Surrogate-model predictions

ML-r2SCAN+rVV10 predicts that CrB-structured VB(101) covered by Pb(001) (remark: this method has passed no lab check, and failed one on pairs that react) has an ideal work of separation of 1.69 J/m^2.